Rough figures, taken from calculations and perturbed at random

YOF, Ag atom at an interstitial site [+1], rhombohedral by approximate r2SCAN -> activation energy for migration (in all three dimensions) 3 eV
zinc-blende AlAs, interstitial Sn atom with charge +2 by approximate r2SCAN -> migration barrier (in all three dimensions) 0.82 eV
Sc2O3 (space group Ia-3), Ca substituting Sc and migrating via a Sc vacancy with charge -4, bixbyite by approximate r2SCAN (remark: The guest and the vacancy have formal charges of one sign, so they may repel, and be kept together only by the definition) -> migration enthalpy (in all three dimensions) 2.25 eV
CoSi2, He on interstitial sites, fluorite-type by approximate r2SCAN -> migration barrier (in all three dimensions) 3.12 eV
TiO2 (space group P42/mnm), vacancy-assisted Sc on Ti sites (with V_Ti) with charge -5, rutile by approximate r2SCAN (remark: The guest and the vacancy have formal charges of one sign, so they may repel, and be kept together only by the definition) -> energy barrier for diffusion (excluding formation) (in all three dimensions) 1.94 eV
GeO2 (space group P42/mnm), migration of interstitial Ti, rutile, charge +4 by approximate r2SCAN (remark: In r2SCAN a form with the displaced host atom further from the guest, or the host further rearranged, lies up to 0.3 eV below the lowest compact form) -> activation energy for migration (along [0 0 1]) 0.74 eV
Ga2O3 (space group C2/m), Ni migration by the interstitial mechanism, β-phase, charge +2, unpaired electrons: 2 by approximate HSE06 -> rate-limiting migration barrier (along [0 1 0]) 0.91 eV
CdTe, P_int, q = +1, zinc-blende by approximate r2SCAN (remark: At the highest saddle the closed shell isn't the lowest electronic state) -> migration energy (in all three dimensions) 0.55 eV
BAs (space group F-43m), interstitially diffusing Au, q = +1, zinc-blende by approximate HSE06 -> kinetic barrier to long-range diffusion (in all three dimensions) 0.86 eV
SiC (space group P63mc), Sn migration by the vacancy mechanism, 4H, on Si's site, paired with a vacancy of Si, charge 0, unpaired electrons: 2 by approximate r2SCAN -> migration barrier (within the (0 0 1) plane) 5.91 eV
Al2O3, Ga in interstitial configuration in charge state +3, θ-phase by approximate r2SCAN -> migration barrier (along [0 1 0]) 0.97 eV
monoclinic ZrO2, interstitially diffusing Mo in charge state +2, unpaired electrons: 2 by approximate HSE06 (remark: In HSE06 the form with 0 unpaired electrons is 0.13 eV lower, and its own barrier is 3.35 eV) -> long-range migration barrier (along [1 0 1]) 2.39 eV
zinc-blende GaSb, interstitially diffusing Cu carrying total charge +1 by approximate r2SCAN -> long-range migration barrier (in all three dimensions) 0.05 eV
WS2 (space group P63/mmc), Ga on interstitial sites in the +1 charge state, bulk 2H by approximate r2SCAN (remark: r2SCAN's barrier changed by -0.15 eV from the smaller supercell to the larger, so it may not be converged in the cell's size) -> energy barrier for diffusion (excluding formation) (within the (0 0 1) plane) 1.4 eV